Estimates from a network trained on simulations for materials that may not exist

Ti$_{2}$NiFePt$_{2}$P$_{2}$ [P$\bar{4}$m2] by ML-r2SCAN → Debye temperature 323 K